Properties predicted by machine learning (not simulated directly)

Nb(110) on TiSi-ended Ti5Si3(10−11) (Mn5Si3 structure)
functional: ML-r2SCAN+rVV10
interfacial separation: 1.7 Å

Al3Sc(111) bonded to B-terminated Mo2B(001) (CuAl2 type)
functional: ML-r2SCAN+rVV10
interfacial separation: 1.6 Å

Al3Sc(111) bonded to HfO2(110) (polar orthorhombic hafnia structure)
functional: ML-r2SCAN+rVV10
interfacial separation: 1.8 Å

K(110) bonded to SrO-terminated SrTiO3(001) (cubic perovskite type)
functional: ML-r2SCAN+rVV10
interfacial separation: 2.6 Å

NiAl(110) bonded to LiYF4(112) (scheelite type)
functional: ML-r2SCAN+rVV10
interfacial separation: 2.0 Å

Co(0001) bonded to TiSi(210) (FeB type)
functional: ML-r2SCAN+rVV10
interfacial separation: 1.7 Å

Cd(0001) bonded to NbC(001) (rock salt type)
functional: ML-r2SCAN+rVV10
interfacial separation: 2.8 Å

Al(111) bonded to Pt2Si(101) (ThH2 type)
functional: ML-r2SCAN+rVV10
interfacial separation: 2.0 Å

Sn(100) bonded to BeAl2O4(100) (olivine type)
functional: ML-r2SCAN+rVV10
interfacial separation: 2.3 Å

Au(111) bonded to SrHfO3(001) (orthorhombic perovskite type)
functional: ML-r2SCAN+rVV10
interfacial separation: 2.2 Å

Zn(0001) on YAlO3(010) (orthorhombic perovskite structure)
functional: ML-r2SCAN+rVV10
interfacial separation: 1.8 Å

Ni(111) on NiGe(011) (MnP structure)
functional: ML-r2SCAN+rVV10
interfacial separation: 1.8 Å

TiAl(101) bonded to Ta2O5(100) (B-type pentoxide type)
functional: ML-r2SCAN+rVV10
interfacial separation: 1.4 Å

Al(111) bonded to NbSi2(11−21) (C40 type)
functional: ML-r2SCAN+rVV10
interfacial separation: 2.0 Å

Os(0001) bonded to WB(110) (α-MoB type)
functional: ML-r2SCAN+rVV10
interfacial separation: 1.7 Å

Co(0001) bonded to Ta2O5(111) (B-type pentoxide type)
functional: ML-r2SCAN+rVV10
interfacial separation: 1.6 Å

Mo(110) bonded to BN(0001) (layered boron nitride structure)
functional: ML-r2SCAN+rVV10
interfacial separation: 2.4 Å

Na(110) on CaWO4(112) (scheelite structure)
functional: ML-r2SCAN+rVV10
interfacial separation: 1.2 Å

Mg(0001) bonded to VN(001) (rock salt type)
functional: ML-r2SCAN+rVV10
interfacial separation: 2.2 Å

Be(0001) bonded to ZnWO4(010) (wolframite type)
functional: ML-r2SCAN+rVV10
interfacial separation: 1.9 Å

CoAl(110) on BaO-ended BaZrO3(001) (cubic perovskite structure)
functional: ML-r2SCAN+rVV10
interfacial separation: 2.6 Å

Ag(001) bonded to Y2Si2O7(110) (thortveitite type)
functional: ML-r2SCAN+rVV10
interfacial separation: 2.3 Å

Pt3Sn(111) on TiO2(101) (rutile structure)
functional: ML-r2SCAN+rVV10
interfacial separation: 2.1 Å

Ir(001) bonded to C-terminated Ti3AlC(001) (antiperovskite type)
functional: ML-r2SCAN+rVV10
interfacial separation: 1.7 Å